Machine-learning estimates, not calculations

{"compound": "C2/m Ni3Sn4(001) on P63/mmc K3As(10-10)", "method": "surrogate r²SCAN+rVV10", "remark": "this method failed a lab check: work of separation", "work of separation [J/m²]": 0.64}
{"compound": "GdFeO3-type SrRuO3 (100)/cubic LaCd (110) interface", "method": "surrogate r²SCAN+rVV10", "work of separation [J/m²]": 3.71}
{"compound": "tetragonal Nb4O5 (100)/cubic CeO2 (110) interface", "method": "surrogate r²SCAN+rVV10", "remark": "this method failed a lab check: work of separation", "work of separation [J/m²]": 2.71}
{"compound": "tetragonal InGaP2 (100) [zincblende (110)]/chalcopyrite MgGeAs2 (001) interface", "method": "surrogate r²SCAN+rVV10", "work of separation [J/m²]": 1.29}